Machine-learning estimates, not calculations

estimated HSE06 predicts that a nearest-neighbor pair of substitutional Zr on the Sr sublattice and As on the O site in tetragonal SrTiO3 has a binding energy (positive if they attract) (As_O(-1) + Zr_Sr(+1) → As_O–Zr_Sr(0)) of 0.47 eV.
ML-r2SCAN gives the 0 state of Ta on the Si site paired with a Si vacancy in Si [Fd-3m] (diamond-cubic) a migration barrier of 2.2 eV.
estimated HSE06 predicts that the +1 state of Sb in interstitial configuration in HfSiO4 (zircon-type) has a diffusion barrier of 0.73 eV.
ML-predicted HSE06 predicts that As on O's site next to La on Al's site in sapphire (Al2O3) has a binding energy (positive if they attract) (As_O(+1) + La_Al(0) → As_O–La_Al(+1)) of 1.04 eV.
estimated HSE06 predicts that Sc on Si's site next to interstitial Na in 4H-SiC (remark: shallow levels aren't counted) has a transition level below conduction band (+1/0) of 3.01 eV.
ML-r2SCAN predicts that Na on interstitial sites [+1] in MgO [Fm-3m] (rock-salt) has a migration barrier of 1.02 eV.
ML-HSE06 predicts that La replacing an Al atom next to Sn on the Al site in wurtzite AlN (remark: shallow levels aren't counted) has a location of ε(+2/+1) above the valence band edge of 0.14 eV.
ML-r2SCAN gives diffusing Ta interstitials in charge state +5 in Hf0.5Zr0.5O2 in hafnia's polar orthorhombic form, with Hf and Zr in alternate (001) planes a migration enthalpy of 2.46 eV.
ML-estimated HSE06 predicts that the Br_O-Ti_Hf pair in monoclinic HfO2 [P21/c] (remark: shallow levels aren't counted) has a -1/-2 ionization level above the VBM of 5.56 eV.
surrogate HSE06 gives the 1NN complex of substitutional Al on the C site with the Co_i defect in C [Fd-3m] an energy released by the reaction Al_C(-1) + Co_i(+1) → Al_C–Co_i(0) of 1.54 eV.
surrogate HSE06 predicts that B on Ga's site next to interstitial Li in zinc-blende GaSb has a reaction energy gain for B_Ga(0) + Li_i(+1) → B_Ga–Li_i(+1) of -0.09 eV.
estimated HSE06 gives substitutional Cu on the Ga site directly beside a single Re atom replacing Ga in zinc-blende GaAs [F-43m] a binding energy (positive if they attract) (Cu_Ga(-2) + Re_Ga(+1) → Cu_Ga–Re_Ga(-1)) of 0.61 eV.
ML-r2SCAN gives Al migration by the interstitial mechanism in InP [F-43m] (zinc-blende, charge +3) an energy barrier for diffusion (excluding formation) of 1.42 eV.
estimated HSE06 gives the Al_Ge-Cl_i complex in diamond-cubic Ge a binding energy (positive if they attract) (Al_Ge(-1) + Cl_i(+1) → Al_Ge–Cl_i(0)) of 0.9 eV.
ML-estimated HSE06 gives Ga on the Zr sublattice directly beside W on the Zr sublattice in monoclinic ZrO2 [P21/c] (remark: shallow levels aren't counted) a charge transition level (+3/+2) below the conduction band minimum of 5.04 eV.
ML-HSE06 predicts that Ba on Si's site next to C on O's site in low quartz (SiO2) (remark: shallow levels aren't counted) has a distance of the +1/0 level below the conduction band of 4.12 eV.